Estimated by a model fitted to DFT

Within estimated HSE06, Fe substituting for Hf directly beside the Cu interstitial in polar orthorhombic HfO2 (remark: shallow levels aren't counted) is found to have a ε(-1/-3) above the valence band maximum of 5.36 eV.